Machine-learning estimates, not calculations

orthorhombic SrY2O4(001)/orthorhombic MgGeN2(100) by estimated r²SCAN+rVV10 → work of separation 1.84 J/m²
cubic V3Si(100)/monoclinic MoO2(010) by estimated r²SCAN+rVV10 → work of separation 2.89 J/m²
cubic Sr3SnO(110)/tetragonal LiOH(001) by estimated r²SCAN+rVV10 (remark: this method failed a lab check: work of separation) → work of separation 0.62 J/m²
cubic FeCo(110)/cubic Li(110) by estimated r²SCAN+rVV10 → work of separation 2.14 J/m²
Hf(0001)/Si3N4(10−10) (β-silicon nitride type) stack by estimated r²SCAN+rVV10 (remark: this method failed its lab check) → work of separation 3.27 J/m²
hexagonal YCu5(0001)/hexagonal MoC(10-11) by estimated r²SCAN+rVV10 → work of separation 3.24 J/m²
Pnma Ni2Si(100) on Pm-3m SrHg(110) by estimated r²SCAN+rVV10 → work of separation 2.32 J/m²
cubic Li(100)/cubic VIr3(100) by estimated r²SCAN+rVV10 → work of separation 3.31 J/m²
Tl(0001) on InTaO4(−111) (wolframite structure) by estimated r²SCAN+rVV10 (remark: this method failed a lab check: a work of adhesion's change between two substrates) → work of separation 0.59 J/m²
W(100) [Im-3m]/cubic Rh(100) by estimated r²SCAN+rVV10 → work of separation 5.87 J/m²
cubic BaNbO3(100)/cubic TiNiSn(110) by estimated r²SCAN+rVV10 (remark: this method failed a lab check: work of separation) → work of separation 2.03 J/m²
hexagonal ZrB2(10-11)/cubic HgPo(100) by estimated r²SCAN+rVV10 → work of separation 1.93 J/m²